Within ML-r²SCAN+rVV10, FeCu2SiGe2Se8 in I-4 (remark: without LO-TO splitting) is found to have a highest optical phonon frequency at Γ of 387 1/cm. monoclinic MgCdSe₂ in Cm, No. 8 was studied in ML-r²SCAN (remark: without LO-TO splitting), where its highest optical phonon frequency at Γ equals 289 1/cm. monoclinic V₂Cu₄Pb₃O₁₂ in P2₁/c, No. 14 was studied in ML-r²SCAN+U (remark: without LO-TO splitting), where its highest optical phonon frequency at Γ equals 902 1/cm. orthorhombic GaTa₃O₉ in Pmc2₁, No. 26 was studied in ML-r²SCAN (remark: without LO-TO splitting), where its highest optical phonon frequency at Γ equals 972 1/cm. Within ML-r²SCAN, rhombohedral CdO₂ (cadmium peroxide) in R3̄, No. 148 (remark: without LO-TO splitting) is found to have a highest optical phonon frequency at Γ of 875 1/cm. triclinic Na₄PbO₄ (sodium orthoplumbate) in P1̄, No. 2 was studied in ML-r²SCAN (remark: without LO-TO splitting), where its highest optical phonon frequency at Γ equals 584 1/cm. monoclinic TbGeO₃Cl in C2/m, No. 12 was studied in ML-r²SCAN (remark: without LO-TO splitting), where its highest optical phonon frequency at Γ equals 837 1/cm. Within ML-r²SCAN+rVV10, cubic antiperovskite Sr₃AsN (remark: without LO-TO splitting) is found to have a highest optical phonon frequency at Γ of 287 1/cm. BaSn2F11 in Cmmm was studied in ML-r²SCAN (remark: without LO-TO splitting), where its highest optical phonon frequency at Γ equals 644 1/cm. Within ML-r²SCAN+rVV10, Ca2AuSb in Fm-3m (remark: without LO-TO splitting) is found to have a highest optical phonon frequency at Γ of 180 1/cm. La2ZnF8 in C2/m was studied in ML-r²SCAN (remark: without LO-TO splitting), where its highest optical phonon frequency at Γ equals 493 1/cm. Within ML-r²SCAN+rVV10, Ba3CaTe4 in P1 (remark: without LO-TO splitting) is found to have a highest optical phonon frequency at Γ of 148 1/cm. Within ML-r²SCAN, cubic Mn₃Al₂C in P4₁32, No. 213 (remark: without LO-TO splitting) is found to have a highest optical phonon frequency at Γ of 631 1/cm. Within ML-r²SCAN, rhombohedral SrSi(BO₃)₂ in R3̄, No. 148 (remark: without LO-TO splitting) is found to have a highest optical phonon frequency at Γ of 1281 1/cm. trigonal BaTa₂O₆ (barium metatantalate) in P3̄1m, No. 162 was studied in ML-r²SCAN (remark: without LO-TO splitting), where its highest optical phonon frequency at Γ equals 757 1/cm. triclinic Gd₇Ti₅O₂₀ in P1, No. 1 was studied in ML-r²SCAN (remark: without LO-TO splitting), where its highest optical phonon frequency at Γ equals 767 1/cm. rhombohedral BaNbTcO₇ in R3̄, No. 148 was studied in ML-r²SCAN (remark: without LO-TO splitting), where its highest optical phonon frequency at Γ equals 931 1/cm. RbNa7W4Se16 in R-3 was studied in ML-r²SCAN+rVV10 (remark: without LO-TO splitting), where its highest optical phonon frequency at Γ equals 318 1/cm. Within ML-r²SCAN, trigonal Sc₁₅In₁₅Ni₄Ag₆ in P3m1, No. 156 (remark: without LO-TO splitting) is found to have a highest optical phonon frequency at Γ of 249 1/cm. orthorhombic LiB₃O₂N₂ in Amm2, No. 38 was studied in ML-r²SCAN (remark: without LO-TO splitting), where its highest optical phonon frequency at Γ equals 1392 1/cm. Within ML-r²SCANh, Fr2CdGeSe4 in Pmn21 (remark: without LO-TO splitting) is found to have a highest optical phonon frequency at Γ of 286 1/cm. Within ML-r²SCAN+rVV10, rhombohedral Ca₄TeSe₃ in R3̄c, No. 167 (remark: without LO-TO splitting) is found to have a highest optical phonon frequency at Γ of 245 1/cm. Within ML-r²SCAN, monoclinic Cs₃Al₃Cd₂Te₆Se₂ in C2, No. 5 (remark: without LO-TO splitting) is found to have a highest optical phonon frequency at Γ of 368 1/cm. Within ML-r²SCAN+rVV10, trigonal K₄Li₂La₃Br₁₅ in P3m1, No. 156 (remark: without LO-TO splitting) is found to have a highest optical phonon frequency at Γ of 292 1/cm.